Rough figures, taken from calculations and perturbed at random.

Estimated metastable E_c − ε(1+/2+) for a missing O atom in tetragonal stannous oxide (approximate HSE06): 0.24 eV.
Going by approximate HSE06, the metastable E_c − ε(1+/2+) for Cd on Ga's site next to a vacancy of P in zinc-blende GaP (F-43m) should be 2.1 eV.
The metastable E_c − ε(0/1+) for the complex formed by F incorporated on the O sublattice and Ga incorporated on the Al sublattice in α-aluminium oxide (R-3c), according to approximate HSE06, is about 0.75 eV.
Approximate HSE06 predicts the metastable E_c − ε(0/1+) for the complex formed by Al incorporated on the Ge sublattice and N incorporated on the O sublattice in argutite (germanium oxide) to be about 2.39 eV.
For N on O's site next to N on O's site in HfO2 (Pca21), the metastable E_c − ε(1−/0) at the approximate HSE06 level of theory is 3.05 eV.
With exchange and correlation described by approximate HSE06, the metastable E_c − ε(1+/2+) for N on O's site in rutile SnO2 (P42/mnm) is 1.10 eV.
Our approximate HSE06 estimate of the metastable E_c − ε(2−/1−) for the complex formed by Ga incorporated on the Hf sublattice and Ga incorporated on the Hf sublattice in monoclinic ordered Hf0.5Zr0.5O2 (Pc, an ordered alloy) is about 4.48 eV.
If approximate HSE06 is used for Li on Zn's site next to S on O's site in wurtzite ZnO (P63mc), the resulting metastable E_c − ε(1+/2+) is 2.17 eV.
Our approximate HSE06 estimate of the metastable E_c − ε(3−/2−) for the complex formed by As incorporated on the Si sublattice and an O self-interstitial in alpha-quartz silicon dioxide (remark: the host may rearrange around As_Si–O_i(-3); As_Si–O_i(-3) may not be converged) is 1.92 eV.
